Machine-learning estimates, not calculations

Task: estimate the ML-hybrid DFT (HSE06) result for substitutional hafnium on the gallium site next to substitutional carbon on the nitrogen site (Hf_Ga–C_N) in gallium(III) nitride.
Answer: E_bind for (C_N–Hf_Ga)⁰ formed from C_N⁻¹ + Hf_Ga⁺¹ (positive means attraction) 0.5 eV

Q: What does surrogate hybrid DFT (HSE06) give for substitutional zirconium on the hafnium site next to substitutional arsenic on the oxygen site (Zr_Hf–As_O) in hafnium dioxide in Pca21 (remark: shallow levels aren't counted)?
A: The transition level (+3/+1) above Ev is 2.12 eV.

Task: estimate the ML-predicted hybrid DFT (HSE06) result for a vacancy of Si next to interstitial Li in 3C-SiC in F-43m.
Answer: E_bind for (V_Si–Li_i)⁻¹ formed from V_Si⁻¹ + Li_i⁺¹ + e⁻ (positive means attraction) 2.44 eV

Q: What does ML-predicted hybrid DFT (HSE06) give for a potassium interstitial next to substitutional titanium on the indium site (K_i–Ti_In) in c-indium sesquioxide?
A: The E_bind for neutral pair from neutral constituents (positive means attraction) is -0.19 eV.